Surrogate-model predictions for real and hypothetical materials (not first-principles results):

Calculations on monoclinic ZnSbO2Cl (P2_1/m) with ML-r²SCAN+rVV10 yield a Poisson ratio of 0.314. Calculations on Ti2Al4Ga2SiRh3 (P2/m) with ML-r2SCAN yield a Poisson ratio of 0.285. With ML-r2SCAN, we obtain for monoclinic Mg8Pd2Pt (C2/m) a Poisson ratio of 0.326. Calculations on tetragonal Nb2AuHf (I4/mmm) with ML-r2SCAN yield a Poisson ratio of 0.357.